Estimated by a model fitted to DFT

At the ML-r²SCAN+rVV10 level, a monoclinic Cu$_2$SiSe$_3$(010)/cubic InSb(100) junction shows a work of separation of 0.52 J m-2.
At the ML-r²SCAN+rVV10 level, an orthorhombic V$_3$B$_4$(112)/orthorhombic Ru$_2$Si(100) junction shows a work of separation of 5.41 J m-2.
According to ML-r²SCAN+rVV10, a cubic Rh(100)/cubic BaTe(100) junction (remark: this method failed a lab check: work of separation) has a work of separation of 1.72 J m-2.
At the ML-r²SCAN+rVV10 level, a tetragonal Gd$_2$BiO$_2$(001)/hexagonal Ti$_2$AlC(0001) junction shows a work of separation of 3.43 J m-2.
According to ML-r²SCAN+rVV10, Imm2 Cu2GeTe3(121) on P4/mmm NbRu(110) has a work of separation of 2.66 J m-2.
At the ML-r²SCAN+rVV10 level, P6/mmm BaAg5(0001) on Pm-3m LaPd3(111) shows a work of separation of 2.23 J m-2.
At the ML-r²SCAN+rVV10 level, a trigonal ZrTe$_2$(0001)/orthorhombic SiS$_2$(100) junction (remark: this method failed a lab check: work of separation) shows a work of separation of 0.17 J m-2.
At the ML-r²SCAN+rVV10 level, an orthorhombic NiB(010)/orthorhombic Ir$_3$Si$_4$(100) junction shows a work of separation of 2.86 J m-2.
According to ML-r²SCAN+rVV10, a cubic Co$_2$MnGe(100)/cubic ZrIr$_3$(111) junction has a work of separation of 4.86 J m-2.
At the ML-r²SCAN+rVV10 level, a hexagonal NbAu$_2$(11$\bar{2}$0)/tetragonal Ca$_4$As$_2$O(101) junction (remark: this method failed a lab check: work of separation) shows a work of separation of 1.78 J m-2.
According to ML-r²SCAN+rVV10, a tetragonal PbClF(001)/monoclinic TiS$_3$(001) junction has a work of separation of 0.23 J m-2.
According to ML-r²SCAN+rVV10, a cubic Sr$_3$SnO(110)/trigonal BeF$_2$(10$\bar{1}$1) junction (remark: this method failed a lab check: work of separation) has a work of separation of 0.88 J m-2.
According to ML-r²SCAN+rVV10, Im-3m W(111) on R-3m HgIn(11-20) has a work of separation of 2.84 J m-2.
According to ML-r²SCAN+rVV10, a cubic TmIn$_3$(111)/trigonal AgScSe$_2$(10$\bar{1}$0) junction (remark: this method failed a lab check: work of separation) has a work of separation of 1.14 J m-2.
At the ML-r²SCAN+rVV10 level, a hexagonal Zr$_5$Al$_3$C(10$\bar{1}$0)/tetragonal Cu$_2$ZnGeSe$_4$(001) junction (remark: this method failed a lab check: work of separation) shows a work of separation of 2.1 J m-2.
According to ML-r²SCAN+rVV10, a cubic TiW(110) [bcc (110)]/orthorhombic CuSe$_2$(010) junction has a work of separation of 3.73 J m-2.
At the ML-r²SCAN+rVV10 level, an orthorhombic Ru$_2$Si(001)/tetragonal Hf$_3$Ge$_2$(111) junction shows a work of separation of 4.26 J m-2.
At the ML-r²SCAN+rVV10 level, a hexagonal TaB$_2$(10$\bar{1}$2)/tetragonal Y$_2$BiO$_2$(001) junction shows a work of separation of 2.72 J m-2.
At the ML-r²SCAN+rVV10 level, a monoclinic TaSb$_2$(10$\bar{1}$)/rhombohedral Bi$_4$Se$_3$(0001) junction shows a work of separation of 0.46 J m-2.
At the ML-r²SCAN+rVV10 level, the W(110)/SnO$_2$(100) (rutile structure) interface (remark: this method failed a lab check: a work of adhesion's change between two substrates) shows a work of separation of 3.36 J m-2.
At the ML-r²SCAN+rVV10 level, an orthorhombic CdP$_2$(100)/orthorhombic BaPdS$_2$(010) junction shows a work of separation of 0.78 J m-2.
According to ML-r²SCAN+rVV10, a hexagonal Ti$_2$GaN(0001)/hexagonal CdS(0001)B junction (remark: this method failed a lab check: work of separation) has a work of separation of 3.78 J m-2.
At the ML-r²SCAN+rVV10 level, a cubic CuAu$_3$(100)/orthorhombic Ca$_2$Ge(001) junction (remark: this method failed a lab check: work of separation) shows a work of separation of 2.3 J m-2.
At the ML-r²SCAN+rVV10 level, P6/mmm ScB2(11-20) on I4/mmm OsAl2(101) (remark: this method failed a lab check: work of separation) shows a work of separation of 3.55 J m-2.
According to ML-r²SCAN+rVV10, the Bi(0001)/SiO$_2$(100) (rutile structure) interface (remark: this method failed a lab check: a work of adhesion's change between two substrates) has a work of separation of 0.28 J m-2.
At the ML-r²SCAN+rVV10 level, a cubic YAg(100)/tetragonal ZrO$_2$(100) junction (remark: this method failed a lab check: work of separation) shows a work of separation of 2.47 J m-2.
According to ML-r²SCAN+rVV10, the Cu$_3$Au(111)/NaCl(110) (rock salt structure) interface (remark: this method failed a lab check: a work of adhesion's change between two substrates) has a work of separation of 0.57 J m-2.
At the ML-r²SCAN+rVV10 level, a hexagonal Co(10$\bar{1}$0)/hexagonal Nb$_2$GaC(0001) junction shows a work of separation of 4.77 J m-2.
At the ML-r²SCAN+rVV10 level, R-3c MgCO3(10-14) on C2/c CaGa4O7(20-1) shows a work of separation of 0.65 J m-2.
According to ML-r²SCAN+rVV10, P4/mbm V3B2(100) on P4/nmm ZrSiSe(001) has a work of separation of 1.78 J m-2.
According to ML-r²SCAN+rVV10, Cmcm NiB(010) on Pmn21 Cu2MgSiS4(010) (remark: this method failed a lab check: work of separation) has a work of separation of 1.1 J m-2.
At the ML-r²SCAN+rVV10 level, I4/mcm CuAl2(110) on Pm-3m TaIr3(111) shows a work of separation of 4.57 J m-2.